Surrogate-model predictions

According to ML-predicted r2SCAN+rVV10, fcc Rh (100)/hexagonal Hf<sub>5</sub>Ge<sub>3</sub> (10-10) has a work of interfacial separation of 5.7 J/m². According to ML-predicted r2SCAN+rVV10, P21/c Pd7Se2(001) on Fm-3m NaBr(110) (remark: this method failed a lab check: work of separation) has a work of interfacial separation of 0.5 J/m².